At the ML-r2SCAN level, melt-quenched amorphous 58.4TeO2–28.1ZnO–8.1In2O3–5.4SnO2 (mol%) (remark: a learned potential made the glass) shows an ε(0) of 17.

At the ML-r2SCAN level, melt-quenched amorphous B36N44H20 (mass density 2.081 g cm⁻³) (remark: a learned potential made the glass) shows an ε(0) of 5.5.